WIrBaO6 [P312] was studied in ML-r2SCAN with spin–orbit coupling, where its spin splitting Δ_CB equals 32.5 meV. Within ML-r2SCAN, Rh3NbMg2 [P-3m1] is found to have a cohesion energy of 4.97 eV/atom. Within ML-r2SCAN with spin–orbit coupling, Ac2SbH2Br [P-3m1] is found to have a r²SCAN energy gap with spin-orbit interaction of 1.32 eV. Within ML-r2SCAN shifted to the HSE06 gap, Ta2Ga2Cu3BaO12 [Pn-3] is found to have a direct absorption coefficient at 589 nm of 0.0 per μm. IrNiSm2O6 [C2/m] was studied in ML-r2SCAN+U (remark: 4f moments left out), where its normalized volume derivative of the magnetic moment, (V/M)(dM/dV) equals 0.16. Within ML-r2SCAN, Mn3In2Pd32PtAu6 [P21] is found to have a ρ_calc of 12.7 g cm⁻³. FeSc5Sb3 [P63/mcm] was studied in ML-r2SCAN, where its C33 equals 144 GPa. Within ML-r2SCAN+U, Mo2ScLaO8 [I-4] is found to have an electron effective mass in the ab plane of 3.0 m₀. Within ML-r2SCAN, TiNi14TeSe4 [R3] is found to have a ρ_calc of 8.08 g cm⁻³. Within ML-r2SCAN+rVV10, RuPr3I3 [P21/m] is found to have a ρ_calc of 5.98 g cm⁻³. Within ML-r2SCAN, V3U3B4 [Amm2] is found to have a Poisson's ratio ν of 0.217. Within ML-r2SCAN, RhTaO4 [P2/c] is found to have an estimated dE_g/d ln V of -2.07 eV.